Machine-learning estimates, not calculations

hexagonal La2O3, nearest-neighbour configuration of the F-on-O substitution and As at a site normally held by La by estimated HSE06 => binding energy associated with As_La(-2) + F_O(+1) → As_La–F_O(-1) 0.65 eV
bixbyite In2O3 (Ia-3), Ca at a site normally held by In and C occupying one In site side by side by ML-HSE06 => binding energy of the complex formed via C_In(+1) + Ca_In(0) → C_In–Ca_In(+1) 1.32 eV